Output of a DFT surrogate for real and hypothetical materials (not calculations)

When alpha-SrCr2O4 (300 K) is calculated with ML-r2SCAN+U, the lattice heat conductivity is 17 W/m-K.

We ran ML-r2SCAN on monoclinic Ti3Mn2S8 (C2/m, #12) (300 K) and found that its lattice heat conductivity is 2.3 W/m-K.

When monoclinic CoAc2O4 (C2/c, #15) (300 K) is calculated with ML-r2SCAN+U, the lattice heat conductivity is 2.2 W/m-K.

When monoclinic CuAs2O6 (C2/c, #15) (300 K) is calculated with ML-r2SCAN, the lattice heat conductivity is 2.2 W/m-K.

We ran ML-r2SCAN on orthorhombic AuSbS4 (Imma, #74) (300 K) and found that its lattice heat conductivity is 7 W/m-K.

When TlLiThSe3 (Cmcm) (at 300 K) is calculated with ML-r2SCAN+rVV10, the lattice heat conductivity is 0.9 W/m-K.

We ran ML-r2SCAN on tetragonal Ca4Al6O12Te (P-4n2, #118) (300 K) and found that its lattice heat conductivity is 2.4 W/m-K.

We ran ML-r2SCAN+rVV10 on monoclinic Ba2TeSe4 (P21/m, #11) (300 K) and found that its lattice heat conductivity is 0.8 W/m-K.

We ran ML-r2SCAN on hexagonal KSrBO3 (P63/mmc, #194) (300 K) and found that its lattice heat conductivity is 2.2 W/m-K.

When monoclinic Ac2Si2S7 (P21/c, #14) (300 K) is calculated with ML-r2SCAN, the lattice heat conductivity is 1.0 W/m-K.

When trigonal Si3Sn7PbO14 (P-3m1, #164) (300 K) is calculated with ML-r2SCAN, the lattice heat conductivity is 1.1 W/m-K.

When MgFeCo4TeO14 (P-31c) (at 300 K) is calculated with ML-r2SCAN+U, the lattice heat conductivity is 17 W/m-K.

When tetragonal SrZn2N2 (I4/mcm, #140) (300 K) is calculated with ML-r2SCAN, the lattice heat conductivity is 6 W/m-K.

We ran ML-r2SCAN on orthorhombic strontium metaniobate (C2221, #20) (300 K) and found that its lattice heat conductivity is 2.5 W/m-K.

When triclinic Ca2IrPbSi2O10 (P-1, #2) (300 K) is calculated with ML-r2SCAN, the lattice heat conductivity is 2.0 W/m-K.

We ran ML-r2SCAN on monoclinic Ca2ScSbO6 (P21/m, #11) (300 K) and found that its lattice heat conductivity is 5 W/m-K.